Learned estimates of DFT results for real and hypothetical materials:

| compound | symmetry | case | theory | formation energy E_f [eV] |
|---|---|---|---|---|
| GaNiS2 | I-42d | neutral nickel vacancy defect, under nickel-rich conditions | ML-r2SCAN meta-GGA | 0.47 |
| Nb4Gd2Rb3Ge9O32 | P-1 | neutral rubidium vacancy defect, under rubidium-rich conditions | ML-r2SCAN meta-GGA | 1.88 |
| ZnCaGeN2 | C2/m | neutral nitrogen vacancy defect, under nitrogen-rich conditions | ML-r2SCAN meta-GGA | 1.71 |
| Sn3Bi2P6 | R-3m | neutral Bi vacancy, Bi-rich | ML-r²SCAN+rVV10 | 1.37 |
| Ta2LaO6 | R32 | neutral oxygen vacancy defect, under oxygen-rich conditions | ML-r2SCAN meta-GGA | 6.39 |
| Cs3ZnTe3 | C2/m | neutral Te vacancy, Te-rich | ML-r²SCAN+rVV10 | 1.03 |
| PdMg2Sc6 | Immm | neutral palladium vacancy defect, under palladium-rich conditions | ML-r2SCAN meta-GGA | 2.74 |
| PbAuAsS | Pca2_1 | neutral gold vacancy defect, under gold-rich conditions | ML-r2SCAN meta-GGA | 0.95 |
| TiGdO2 | P4/mmm | neutral titanium vacancy defect, under titanium-rich conditions | ML-r²SCAN+U | 0.86 |
| scandium fluoride (ScF3) | R-3c | neutral scandium vacancy defect, under scandium-rich conditions | ML-r²SCAN+U | 16.49 |
| CaNiSi2O6 | C2/c | neutral O vacancy, O-rich | ML-r²SCAN+U | 5.93 |
| SnCuTb | P-62m | neutral terbium vacancy defect, under terbium-rich conditions | ML-r2SCAN meta-GGA | 3.38 |
| Hf3V4SiO17 | R-3 | neutral O vacancy, O-rich | ML-r2SCAN meta-GGA | 4.90 |
| MnAgO3 | Im-3 | neutral oxygen vacancy defect, under oxygen-rich conditions | ML-r2SCAN meta-GGA | 1.57 |
| Al4MnC4 | P6_3/mmc | neutral aluminum vacancy defect, under aluminum-rich conditions | ML-r2SCAN meta-GGA | 2.96 |
| Os2ThB2 | Fddd | neutral boron vacancy defect, under boron-rich conditions | ML-r2SCAN meta-GGA | 2.34 |
| In4AlZrGeC | Pmm2 | neutral zirconium vacancy defect, under zirconium-rich conditions | ML-r2SCAN meta-GGA | 3.48 |
| SnSrTl2Se4 | I-42m | neutral selenium vacancy defect, under selenium-rich conditions | ML-r²SCAN+rVV10 | 1.75 |
| Sb2Si2O7 | Fdd2 | neutral O vacancy, O-rich | ML-r2SCAN meta-GGA | 4.11 |
| TiO4C | P-1 | neutral titanium vacancy defect, under titanium-rich conditions | ML-r2SCAN meta-GGA | 14.19 |
| Tl2GeTe4 | Pnma | neutral tellurium vacancy defect, under tellurium-rich conditions | ML-r²SCAN+rVV10 | 0.81 |
| HgAg2S2 | C2/m | neutral silver vacancy defect, under silver-rich conditions | ML-r2SCAN meta-GGA | 0.95 |
| Mg13GeO12 | P6_3/mmc | neutral oxygen vacancy defect, under oxygen-rich conditions | ML-r2SCAN meta-GGA | 6.32 |
| AgGaTe2 | I-42d | neutral Ag vacancy, Ag-rich | ML-r2SCAN meta-GGA | 0.34 |
| Sn3AuSr | I4mm | neutral tin vacancy defect, under tin-rich conditions | ML-DFT-LDA | 0.43 |
| ordered Hf0.5Ti0.5Nb | F-43m | neutral titanium vacancy defect, under titanium-rich conditions | ML-r2SCAN meta-GGA | 1.77 |
| Au4Ga12Ti2Mg3 | C2/m | neutral gallium vacancy defect, under gallium-rich conditions | ML-r2SCAN meta-GGA | 0.43 |
| ordered Zr0.875Hf0.125Zn | Fm-3m | neutral zinc vacancy defect, under zinc-rich conditions | ML-r2SCAN meta-GGA | 1.67 |
| VSc3N4 | R-3m | neutral nitrogen vacancy defect, under nitrogen-rich conditions | ML-r2SCAN meta-GGA | 3.01 |
| Cr2Co | Immm | neutral chromium vacancy defect, under chromium-rich conditions | ML-r2SCAN meta-GGA | 2.02 |
| antiperovskite PtFe3N | - | neutral platinum vacancy defect, under platinum-rich conditions | ML-r2SCAN meta-GGA | 2.06 |
| Cu5InHf4LiTe12 | Cmmm | neutral tellurium vacancy defect, under tellurium-rich conditions | ML-r²SCAN+rVV10 | 2.32 |